# A fitted model's guesses

* ordered Mg0.7Zn0.3Te0.1S0.9 in P1: ML-DFT (r2SCAN) predicted change in the smallest direct energy gap per unit volumetric strain -4.31 eV
* Ba2CuFeO3Se in P4/nmm: ML-DFT (r2SCAN) predicted change in the smallest direct energy gap per unit volumetric strain -3.74 eV
* Sr3SeS2 in P-3m1: ML-r²SCAN+rVV10 predicted change in the smallest direct energy gap per unit volumetric strain 1.83 eV
* SnLaNS in R-3m: ML-DFT (r2SCAN) predicted change in the smallest direct energy gap per unit volumetric strain 1.68 eV
* K2LiBP2O8 in P21/c: ML-DFT (r2SCAN) predicted change in the smallest direct energy gap per unit volumetric strain -5.05 eV
* K3CrO5 in P3121: ML-DFT (r2SCAN) predicted change in the smallest direct energy gap per unit volumetric strain 0.21 eV
* Na3BN2 in P21/c: ML-DFT (r2SCAN) predicted change in the smallest direct energy gap per unit volumetric strain -4.33 eV
* AgGaO2 in I-42d: ML-DFT (r2SCAN) predicted change in the smallest direct energy gap per unit volumetric strain -0.06 eV
* Li2AgTaTe4 in P-42m: ML-r²SCAN+rVV10 predicted change in the smallest direct energy gap per unit volumetric strain 0.68 eV
* NaYb(CN2)2 in Pbcn: ML-DFT (r2SCAN) predicted change in the smallest direct energy gap per unit volumetric strain -0.81 eV
* CaNiO2 in Pmmn: ML-r²SCAN+U predicted change in the smallest direct energy gap per unit volumetric strain -0.21 eV
* MoSbOF9 in P21/c: ML-r²SCAN+rVV10 predicted change in the smallest direct energy gap per unit volumetric strain 0.28 eV
* LiYb(GeN2)2 in Pbcn: ML-DFT (r2SCAN) predicted change in the smallest direct energy gap per unit volumetric strain -1.17 eV
* La5O2NTe4 in C2/m: ML-DFT (r2SCAN) predicted change in the smallest direct energy gap per unit volumetric strain 1.47 eV
* Zr3Pt4Sn4 in I-42m: ML-DFT (r2SCAN) predicted change in the smallest direct energy gap per unit volumetric strain -1.41 eV
* LiDyZnTe3 in Cmcm: ML-r²SCAN+rVV10 (remark: 4f levels left out) predicted change in the smallest direct energy gap per unit volumetric strain 1.66 eV
* Rb2Ca2Zn2SnS7 in Amm2: ML-DFT (r2SCAN) predicted change in the smallest direct energy gap per unit volumetric strain -1.53 eV
* NaCaZn2(HPO4)2(PO4) in C2/c: ML-r²SCAN+U predicted change in the smallest direct energy gap per unit volumetric strain -4.84 eV
* Ra7Ti3W7O26 in P-1: ML-r²SCAN+U predicted change in the smallest direct energy gap per unit volumetric strain 1.40 eV
* ordered SnTe0.5Se0.5 in P21: ML-r²SCAN+rVV10 predicted change in the smallest direct energy gap per unit volumetric strain 3.24 eV
* Sr2Ga2AgAs3S7 in I-4m2: ML-r²SCAN+rVV10 predicted change in the smallest direct energy gap per unit volumetric strain 1.59 eV
* La5W2O12 in P1: ML-r²SCAN+U predicted change in the smallest direct energy gap per unit volumetric strain 0.72 eV
* KGePbBr5 in I4/mcm: ML-r²SCAN+rVV10 predicted change in the smallest direct energy gap per unit volumetric strain 2.38 eV
* SrCa2P12Se21 in P-3m1: ML-r²SCAN+rVV10 predicted change in the smallest direct energy gap per unit volumetric strain 1.35 eV
* Ca3P4 in Fdd2: ML-r²SCAN+rVV10 predicted change in the smallest direct energy gap per unit volumetric strain 1.38 eV
* Na2Ag2CdBr6 in C2/m: ML-r²SCAN+rVV10 predicted change in the smallest direct energy gap per unit volumetric strain -0.14 eV
* Pr3PS5Cl2 in Cc: ML-DFT (r2SCAN) (remark: 4f levels left out) predicted change in the smallest direct energy gap per unit volumetric strain 0.04 eV
* Ag5(NO4)W in P4/nmm: ML-DFT (r2SCAN) predicted change in the smallest direct energy gap per unit volumetric strain 0.82 eV
* Rb4BiSb4As7Se24 in Aea2: ML-r²SCAN+rVV10 predicted change in the smallest direct energy gap per unit volumetric strain 1.11 eV
* Sr2ZnSbP in Cmc21: ML-r²SCAN+rVV10 predicted change in the smallest direct energy gap per unit volumetric strain 0.89 eV
* Na2HgTiSe4 in I-42m: ML-r²SCAN+rVV10 predicted change in the smallest direct energy gap per unit volumetric strain 0.26 eV
* CaBeSnF6 in I4/mcm: ML-DFT (r2SCAN) predicted change in the smallest direct energy gap per unit volumetric strain 2.74 eV